Surrogate-model predictions for real and hypothetical materials (not first-principles results):

ML-r2SCAN run on SiO2/HfO2 (amorphous, oxide dipole layer with Yb/Ho = 75/25) (remark: a learned potential made the glass; this method failed a lab check; the HfO2 is largely crystalline) finished: V_t shift = -0.289 V
ML-r²SCAN+rVV10 run on CuPd(110)/Ti-terminated PbTiO3(100) interface (remark: this method failed a lab check) finished: W_sep = 1.38 J m-2
ML-HSE06 + SOC run on InP/Al0.625Ga0.375As0.4375Sb0.5625 interface grown on InP(001) (remark: this method failed a lab check) finished: hole barrier from the first layer into the second layer = -0.65 eV
ML-r²SCAN+rVV10 with HSE06 band edges run on Ge4Sb6Te12O [P3], Ti on Ge's site, in the growth that favours it most (remark: further charges may be stable) finished: defect formation energy at mid-gap = 1.81 eV